Properties predicted by machine learning for known or invented materials (not first-principles results).

When Al alloyed with Rh (T = 400 K) is calculated with ML-r2SCAN, the Gibbs free energy of grain boundary segregation is -0.52 eV. We ran ML-r2SCAN on Ti alloyed with K (T = 900 K) and found that its Gibbs free energy of grain boundary segregation is -0.48 eV. We ran ML-r2SCAN on Al alloyed with I (T = 450 K) and found that its Gibbs free energy of grain boundary segregation is -1.81 eV. We ran ML-r2SCAN on Ta alloyed with F (T = 500 K) and found that its Gibbs free energy of grain boundary segregation is -1.46 eV. When Ti alloyed with Ru (T = 550 K) is calculated with ML-r2SCAN, the Gibbs free energy of grain boundary segregation is -0.54 eV. When Be in Al at 650 K is calculated with ML-r2SCAN, the Gibbs free energy of grain boundary segregation is -0.37 eV. We ran ML-r2SCAN on Br in Ti at 550 K and found that its Gibbs free energy of grain boundary segregation is -0.55 eV. When Ti alloyed with In (T = 750 K) is calculated with ML-r2SCAN, the Gibbs free energy of grain boundary segregation is -0.23 eV.